Estimated by a model fitted to DFT

| Formula | Symmetry | Case | Theory | Remark | Result |
|---|---|---|---|---|---|
| quartz (SiO2) | P3_221 | Sn-Sr pair (Sn_Si–Sr_Si) | ML-estimated HSE06 hybrid DFT | shallow levels aren't counted | charge-state transition level (2+/+) under the CBM 7.24 eV |
| wurtzite ZnO | P63mc | As on O's site next to Li on Zn's site | estimated HSE06 hybrid DFT | - | binding energy (neutral pair from neutral constituents, positive = bound) 1.96 eV |
| zinc-blende SiGe | - | N-vacancy pair (N_Ge–V_Ge), alloy with ordered site occupancy | ML-estimated HSE06 hybrid DFT | shallow levels aren't counted | charge-state transition level (0/-) referenced to the VBM 0.36 eV |
| HfZrO4 | Pc | Si-Ta pair (Si_Zr–Ta_Hf), alloy with ordered site occupancy | estimated HSE06 hybrid DFT | shallow levels aren't counted | charge-state transition level (2-/3-) referenced to the VBM 5.27 eV |